Estimates for ideal, clean interfaces

ML-r2SCAN+rVV10 run on Ti3InN(110) [Pm-3m]/TbZn(110) [Pm-3m] interface finished: ideal work of separation (W_sep) = 3.1 J/m2
ML-r2SCAN+rVV10 run on TaSi2(10-11) [P6_422]/Ta5Si3(110) [I4/mcm] interface finished: ideal work of separation (W_sep) = 4.4 J/m2